# Learned estimates of DFT results (not calculations)

Formula	Method	Remark	Energy per unit area required to separate the layers [J/m²]
stack of two Nb2PtSe7 monolayers	ML-r2SCAN+rVV10	this method failed a lab check	0.342
stack of two ZrTe monolayers	ML-r2SCAN+rVV10	this method failed a lab check	0.493
stack of two NbCoTe2 monolayers	ML-r2SCAN+rVV10	this method failed a lab check	0.372
stack of two InSnTe monolayers	ML-r2SCAN+rVV10	this method failed a lab check	0.245